# Machine-learning estimates for real and hypothetical materials (not first-principles results)

ML-r2SCAN+rVV10 with HSE06 band edges run on In(101)/HfGeO4(112) interface finished: electron barrier = 2.7 eV
ML-r2SCAN+rVV10 with HSE06 band edges run on CuPd(110)/Ta2O5(110) interface finished: electron barrier = 2.2 eV
ML-r2SCAN+rVV10 with HSE06 band edges run on Zn(0001) on TiO2-ended SrTiO3(001) (cubic perovskite structure) finished: electron barrier = 0.2 eV
ML-r2SCAN+rVV10 with HSE06 band edges run on AgMg(110) on SrHfO3(001) (orthorhombic perovskite structure) finished: electron barrier = 1.6 eV
ML-r2SCAN+rVV10 with HSE06 band edges run on Ga(010)/LaOBr(001) interface finished: electron barrier = 1.9 eV
ML-r2SCAN+rVV10 with HSE06 band edges run on Os(0001)/LiNbO3(11−20) interface finished: electron barrier = 1.4 eV
ML-r2SCAN+rVV10 with HSE06 band edges run on Be(0001)/LaScO3(001) interface finished: electron barrier = 2.0 eV
ML-r2SCAN+rVV10 with HSE06 band edges run on CoAl(110)/quartz-structured SiO2(0001) interface finished: electron barrier = 2.9 eV
ML-r2SCAN+rVV10 with HSE06 band edges run on Sb(0001)/ZnO(11−20) interface finished: electron barrier = 0.5 eV
ML-r2SCAN+rVV10 with HSE06 band edges run on Ag(001)/rutile-structured GeO2(100) interface finished: electron barrier = -0.3 eV
ML-r2SCAN+rVV10 with HSE06 band edges run on Sb(0001)/diamond-structured C(110) interface finished: electron barrier = 4.0 eV
ML-r2SCAN+rVV10 with HSE06 band edges run on Ag(001)/LiNbO3(11−20) interface finished: electron barrier = 0.7 eV
ML-r2SCAN+rVV10 with HSE06 band edges run on Ir(111)/LaGaO3(010) interface finished: electron barrier = 3.0 eV
ML-r2SCAN+rVV10 with HSE06 band edges run on Hf(0001)/SrO(001) interface finished: electron barrier = 0.6 eV
ML-r2SCAN+rVV10 with HSE06 band edges run on Cd(0001) on LaAlO3(10−10) (rhombohedral perovskite structure) finished: electron barrier = 1.5 eV
ML-r2SCAN+rVV10 with HSE06 band edges run on CuPd(110) on NaTaO3(120) (orthorhombic perovskite structure) finished: electron barrier = 0.5 eV